All values below are estimates from a machine-learned model of what the named method would give, not calculations or measurements. Some random noise has been added.

System: the Ti–Ta complex (Ti_i–Ta_i) in α-Ge; functional: surrogate hybrid DFT (HSE06); binding energy Eb for neutral defects (positive means attraction): 1.52 eV.
The surrogate hybrid DFT (HSE06) prediction for the interstitial-to-cluster binding energy of the complex formed when a single cobalt interstitial joins the N2V cluster in silicon-I (remark: all defects neutral) is 2.1 eV.
With surrogate hybrid DFT (HSE06), the interstitial binding energy (relative to the existing neutral cluster and a distant neutral interstitial, positive if bound) for a complex of one vacancy and four Be on adjoining lattice sites in diamond cubic silicon (Fd-3m) with an interstitial nickel atom attached is 1.59 eV.
Property: binding energy (positive if they attract) (between neutral defects); system: a Ga_Ge-Sb_Ge pair in diamond-cubic germanium (#227); surrogate hybrid DFT (HSE06) value: about 1.17 eV.
Next is Ca at a substitutional site adjacent to Bi at a substitutional site in diamond-cubic germanium (Fd-3m), where surrogate hybrid DFT (HSE06) puts the binding energy (positive if they attract) (between neutral defects) at 2.1 eV.
